K₄Cu₃O₂(BO₃) (space group Pnma) was studied in ML-r2SCAN+U, where its bulk modulus equals 31.6 GPa.
GaNb(PO₄)₂(SO₄) (space group Cc) was studied in ML-r2SCAN (remark: without LO-TO splitting), where its highest zone-center phonon equals 1335 cm⁻¹.
Within ML-r2SCAN, amorphous (ZnO)₀.₄₅(WO₃)₀.₃₄(SiO₂)₀.₁₅(GeO₂)₀.₀₆ (remark: a learned potential made the glass) is found to have a static dielectric constant of 9.7.
Within ML-r2SCAN+rVV10 with HSE06 band edges, Ag(001) on BaF2(111) (fluorite structure) is found to have an electron barrier of 3.38 eV.
A (100)-oriented surface of Hf₅Co₄Pt (space group P4/mmm) was studied in ML-r2SCAN, where its surface energy equals 2.32 J/m².
CeP5O14 (space group P1) was studied in ML-r2SCAN (remark: without LO-TO splitting), where its highest zone-center phonon equals 1360 cm⁻¹.
Within ML-r2SCAN, Gd₅Zn₆In₃Fe₂Cu₁₀ (space group Amm2) is found to have a phonon-limited resistivity at 300 K of 65 μΩ cm.
Within ML-r2SCANh, KRbAg₆O₁₆ (space group P23) is found to have a formation energy of -0.17 eV per atom.
YZr₃Zn₃Ga₅Pd₂ (space group P1) was studied in ML-r2SCAN, where its formation energy equals -0.63 eV per atom.
Within ML-r2SCAN, the Ag(La) alloy at 550 K is found to have a free energy of segregation to grain boundaries of -0.94 eV.
Within ML-r2SCAN, Li₂(NH₃)Te (space group P2₁/c) is found to have a shear modulus of 7.9 GPa.
Within ML-r2SCAN, Pd₈S (space group I4/mmm) is found to have a formation energy of -0.05 eV per atom.
Within ML-r2SCAN+rVV10, D8m V₅Si₃(100)/orthorhombic LaRh(010) (remark: this method failed a lab check) is found to have a work of separation of 2.79 J/m².
Within ML-r2SCAN+rVV10, amorphous (Ga₂O₃)₀.₃₇(SiO₂)₀.₃₂₉(SnO₂)₀.₃₀₁ (remark: a learned potential made the glass) is found to have a formation energy of -2.15 eV/atom.
Within an ML model of the study of a defect (r2SCAN, against HSE06's band edges, with one trapped carrier's self-interaction removed), interstitial Cd in NiF2 (space group Fm-3m) (remark: further charges may be stable) is found to have a defect's formation energy in mid-gap, under the growth that favours it of 3.31 eV.
an In₀.₁₂₅Ga₀.₈₇₅As₀.₁₈₇₅Sb₀.₈₁₂₅/In₀.₁₂₅Al₀.₁₂₅Ga₀.₇₅Sb heterostructure on GaSb(110) was studied in ML-HSE06 + spin-orbit coupling (remark: this method failed a lab check), where its electron barrier from the first layer into the second equals 0.40 eV.